Surrogate-model predictions for possibly hypothetical materials.

We ran ML-r2SCAN+rVV10 with HSE06 band edges on the cubic NaF(100)/β-SiB3(110) interface and found that its VBO (NaF − SiB3) is -5.40 eV.

We ran ML-r2SCAN on C5 O1 Ti6 in C2/m and found that its incompressibility is 260 GPa.

When the (10-10) surface plane of C2 Ga1 P1 Ta4 in P-6m2 is calculated with ML-r2SCAN, the surface energy is 2.00 J m⁻².

We ran ML-r2SCAN on Ti11NbAl2GaN8 in P3 and found that its intrinsic resistivity at 300 K is 54 μΩ-cm.

We ran ML-r2SCAN on Cr2 Fe1 Gd1 Nb3 O13 in Pnma and found that its E_form is -2.80 eV atom⁻¹.

We ran ML-r2SCAN+rVV10 on C3H10NSe3As in P-1 and found that its effective mass of electrons is 1.23 m₀.

We ran ML-r2SCAN on amorphous Si0.55Mg0.36Ti0.09O0.98N0.44 (remark: a learned potential made the glass) and found that its ΔE_form is -2.33 eV atom⁻¹.

When tetragonal Hf2Ge(101)/tetragonal Ba3TiS5(001) is calculated with ML-r2SCAN+rVV10 (remark: this method failed a lab check), the W_sep is 1.26 J m⁻².

When the neutral iron vacancy in B2 Fe3 in Immm (Fe-rich growth conditions) is calculated with ML-r2SCAN, the energy of formation is 1.84 eV.

We ran ML-r2SCAN on the (001) surface plane of Ga1 O3 Y1 in Pnma and found that its ionization potential (IP) is 6.28 eV.

We ran ML-r2SCAN+rVV10 on hexagonal AuSn(0001)/cubic InAs(110) (remark: this method failed a lab check) and found that its W_sep is 1.15 J m⁻².

When Pt4 Si1 Th1 in P6/mmm is calculated with ML-PBEsol, the shear modulus is 73 GPa.